Q: What does ML-r²SCAN+rVV10 give for monolayer SnSe on PdBi2?
A: The energy per unit area to separate the interface into unrelaxed slabs is 0.5 J/m².

Task: estimate the ML-r²SCAN+rVV10 result for monolayer GaSe on Ir(100).
Answer: energy per unit area to separate the interface into unrelaxed slabs 1.2 J/m²

Q: What does ML-r²SCAN+rVV10 give for monolayer MoSe₂ on an In(101) electrode?
A: The energy per unit area to separate the interface into unrelaxed slabs is 0.4 J/m².

Q: What does ML-r²SCAN+rVV10 give for monolayer MoSSe (Se side down) on an Ir(111) electrode?
A: The energy per unit area to separate the interface into unrelaxed slabs is 1.2 J/m².

Task: estimate the ML-r²SCAN+rVV10 result for monolayer SnSe₂ on a Tl(101̄0) electrode.
Answer: energy per unit area to separate the interface into unrelaxed slabs 0.7 J/m²

Task: estimate the ML-r²SCAN+rVV10 result for monolayer ZrS₃ on a TaN(100) electrode.
Answer: energy per unit area to separate the interface into unrelaxed slabs 3.9 J/m²

Task: estimate the ML-r²SCAN+rVV10 result for monolayer InSe on an Ir(110) electrode.
Answer: energy per unit area to separate the interface into unrelaxed slabs 2.1 J/m²

Task: estimate the ML-r²SCAN+rVV10 result for monolayer MoSe₂ on a RuO₂(110) electrode.
Answer: energy per unit area to separate the interface into unrelaxed slabs 0.4 J/m²

Q: What does ML-r²SCAN+rVV10 give for monolayer MoS2 on VS2?
A: The energy per unit area to separate the interface into unrelaxed slabs is 0.3 J/m².

Task: estimate the ML-r²SCAN+rVV10 result for monolayer BiOCl on a CoSi₂(111) electrode.
Answer: energy per unit area to separate the interface into unrelaxed slabs 0.3 J/m²

Task: estimate the ML-r²SCAN+rVV10 result for monolayer HfS₂ on a Fe(100) electrode.
Answer: energy per unit area to separate the interface into unrelaxed slabs 1.8 J/m²

Task: estimate the ML-r²SCAN+rVV10 result for monolayer Bi₂Te₃ on a Pt(111) electrode.
Answer: energy per unit area to separate the interface into unrelaxed slabs 1.6 J/m²

Task: estimate the ML-r²SCAN+rVV10 result for monolayer Sb₂Te₃ on a CoSi₂(111) electrode.
Answer: energy per unit area to separate the interface into unrelaxed slabs 0.7 J/m²

Q: What does ML-r²SCAN+rVV10 give for monolayer GaSe on a Sn(100) electrode?
A: The energy per unit area to separate the interface into unrelaxed slabs is 0.3 J/m².

Q: What does ML-r²SCAN+rVV10 give for monolayer BiOBr on an Au(110) electrode?
A: The energy per unit area to separate the interface into unrelaxed slabs is 0.5 J/m².

Q: What does ML-r²SCAN+rVV10 give for monolayer Sb₂Te₃ on a Zn(0001) electrode?
A: The energy per unit area to separate the interface into unrelaxed slabs is 0.5 J/m².

Task: estimate the ML-r²SCAN+rVV10 result for monolayer GaS on a VTe₂ electrode.
Answer: energy per unit area to separate the interface into unrelaxed slabs 0.3 J/m²

Q: What does ML-r²SCAN+rVV10 give for monolayer HfSe2 on Ni(111)?
A: The energy per unit area to separate the interface into unrelaxed slabs is 1.1 J/m².

Q: What does ML-r²SCAN+rVV10 give for monolayer TiS₃ on a MoSi₂(110) electrode?
A: The energy per unit area to separate the interface into unrelaxed slabs is 1.7 J/m².

Task: estimate the ML-r²SCAN+rVV10 result for monolayer HfS₂ on a Tl(0001) electrode.
Answer: energy per unit area to separate the interface into unrelaxed slabs 0.6 J/m²

Q: What does ML-r²SCAN+rVV10 give for monolayer MoSi₂N₄ on an Al(110) electrode?
A: The energy per unit area to separate the interface into unrelaxed slabs is 0.3 J/m².

Task: estimate the ML-r²SCAN+rVV10 result for monolayer Bi₂Te₃ on a TaSe₂ electrode.
Answer: energy per unit area to separate the interface into unrelaxed slabs 0.3 J/m²

Q: What does ML-r²SCAN+rVV10 give for monolayer HfSe₂ on an AuAl₂(111) electrode?
A: The energy per unit area to separate the interface into unrelaxed slabs is 0.7 J/m².

Task: estimate the ML-r²SCAN+rVV10 result for monolayer WSSe (Se side down) on a Rh(110) electrode.
Answer: energy per unit area to separate the interface into unrelaxed slabs 1.4 J/m²